Estimates from a network trained on simulations for materials that may not exist (not calculations):

Ag(001) on a CrB-type NbB(111) substrate by ML-r2SCAN+rVV10 (remark: this method failed a lab check) → work of separation (WoS) 2.5 J/m²
CuPd(110) on an orthorhombic perovskite-type LaScO3(010) substrate by ML-r2SCAN+rVV10 (remark: this method failed a lab check) → work of separation (WoS) 1.4 J/m²
TiN(001) on a monoclinic tungsten trioxide-type WO3(001) substrate by ML-r2SCAN+rVV10 (remark: this method failed a lab check) → work of separation (WoS) 1.3 J/m²
CuPd(110) on a N-terminated TaN(0001) (tungsten carbide type) substrate by ML-r2SCAN+rVV10 (remark: this method failed a lab check) → work of separation (WoS) 2.8 J/m²